Compound	Space group	Case	Theory	Result
Ca4La8Y6Co2Si	I-4m2	-	ML-r2SCAN	longitudinal sound speed 3.35 km/s
NiZnAs	P21/m	-	ML-r2SCAN	Debye temperature 312 K
GaFe3Ge56As4	F-43m	-	ML-r2SCAN	resistivity times mean free path 124 ×10⁻¹⁶ Ω m²
Sr2LaScO5	P2_12_12	-	ML-PBEsol	predicted least direct gap 3.30 eV
Sc2IrPt	P4/mmm	-	ML-r2SCAN	Debye temperature 286 K
BeMg2N2	P-3m1	neutral V_Mg, Mg-rich chemical potentials	ML-r2SCAN	unrelaxed formation energy 6.1 eV
Ac2La12NpTe11N8	Imm2	-	ML-r2SCAN+SOC	conduction spin splitting 0.6 meV
In4GeTe4	P6_3/m	-	ML-r2SCAN+rVV10	net magnetic moment 0.000 μB/atom
Cu3PdCO5	P4/mmm	-	ML-r2SCAN+U	net magnetic moment 0.001 μB/atom
LuMn4Ge3N	Cmcm	-	ML-r2SCAN	magnetisation 0.005 T
N2H3I3	R-3m	-	ML-r2SCAN+rVV10 shifted to the HSE06 gap	direct absorption at 589 nm 8.3 per μm
AcAsO4	I4_1/a	neutral V_O	ML-HSE06	change of the net moment by a vacancy 0.006 μB
Rb3Cr2Br9	P6_3/mmc	-	ML-r2SCAN+rVV10	distance to the next valence band 0.002 eV
Ba15In2Ga4Sn3	I4mm	-	ML-r2SCAN	volume 43.0 Å³/atom
AlAs/Si0.21875Ge0.78125 on In0.25Al0.75As(001)	-	-	ML-HSE06+SOC	predicted first layer's gap 1.82 eV
Hf2Nb2Ga6CoPd21	R3m	-	ML-r2SCAN	volume 15.2 Å³/atom
C20H12N4OS8	P-1	-	ML-r2SCAN+rVV10	volume 12.2 Å³/atom
Mg2HfSnN4	P2/m	at 300 K	ML-r2SCAN	frequency below which heat is carried (50%) 81.5 cm-1
ordered Mg0.75Zn0.25O	Pmmm	-	ML-r2SCAN	electron mass (along c) 0.36 m_e
Rb2ZnBr4	P2_1/c	-	ML-r2SCAN and r2SCAN+rVV10	reflectance below the gap 0.0648
Ti4Ge2Te2WO18	P-31c	-	ML-r2SCAN+U	hole mass (in the ab plane) 3.2 m_e
ZrPtGe(001) with a HfH2(112) overlayer	-	-	ML-r2SCAN+rVV10	contact potential -1.45 eV
Mg5Sc5Ti2Ir6Rh6	Immm	-	ML-r2SCAN	absorption of a small sphere in water (700 to 1350 nm) 4.57 μm²/μm³
PbUGe2S6	R3	-	ML-r2SCAN+SOC	conduction spin splitting coefficient α 0.3464 eV Å